Estimates for ideal, clean interfaces

Within ML-r²SCAN+rVV10, a film of cubic V3Si(111) on α2-Ti3Al(0001) is found to have an ideal work of separation of 4 J/m². a film of α2-Ti3Al(20-21) on hexagonal Cd(0001) was studied in ML-r²SCAN+rVV10, where its ideal work of separation equals 2.4 J/m². a film of C40 NbGe2(10-10) on C15 MgCu2(110) was studied in ML-r²SCAN+rVV10, where its ideal work of separation equals 3.1 J/m². Within ML-r²SCAN+rVV10, a film of cubic SrHg(100) on tetragonal TiSb2(112) is found to have an ideal work of separation of 1.7 J/m². Within ML-r²SCAN+rVV10, a film of rhombohedral LaAlO3(10-14) on palmierite-type Sr3V2O8(01-12) is found to have an ideal work of separation of 1.3 J/m². Within ML-r²SCAN+rVV10, I41md TaP(101) on I-42d AgAlTe2(101) (remark: this method failed a lab check: work of separation) is found to have an ideal work of separation of 1.5 J/m². Within ML-r²SCAN+rVV10, a film of cubic SrO(100) on spinel MgSc2S4(100) is found to have an ideal work of separation of 0.8 J/m². a film of orthorhombic SrRuO3(010) on L12 ThRh3(100) was studied in ML-r²SCAN+rVV10, where its ideal work of separation equals 4.8 J/m². Within ML-r²SCAN+rVV10, the RuAl(110)/B-ended Mo2B(001) (CuAl2 type) interface (remark: this method has passed no lab check, and failed one on pairs that react) is found to have an ideal work of separation of 4.5 J/m². a film of antiperovskite Ti3AlN(100) on orthorhombic Bi2GeO5(100) was studied in ML-r²SCAN+rVV10 (remark: this method failed a lab check: work of separation), where its ideal work of separation equals 3.3 J/m². a film of cubic LaZn(110) on L12 VRh3(111) was studied in ML-r²SCAN+rVV10, where its ideal work of separation equals 3.5 J/m². a film of tetragonal Si3Ge(112) [diamond structure (110)] on rhombohedral BiAlO3(11-20) was studied in ML-r²SCAN+rVV10, where its ideal work of separation equals 2.6 J/m². Within ML-r²SCAN+rVV10, F-43m SiC(110) on Fm-3m RbI(110) is found to have an ideal work of separation of 0.6 J/m². a film of orthorhombic W2C(010) on bcc Na(110) was studied in ML-r²SCAN+rVV10, where its ideal work of separation equals 1.9 J/m². Pm-3m KNiF3(100) on C2/c Ba2ZnO3(001) was studied in ML-r²SCAN+rVV10, where its ideal work of separation equals 1.3 J/m². a film of tetragonal Pd4S(100) on c-BN(110) was studied in ML-r²SCAN+rVV10 (remark: this method failed a lab check: work of separation), where its ideal work of separation equals 1.5 J/m².